Sr6MnO8 (Fm-3m)
functional: ML-r²SCAN+U
shear modulus: 57 GPa

AgMgF5 (C2/c), neutral V_Ag, Ag-rich
functional: ML-r2SCAN
formation energy: 6.12 eV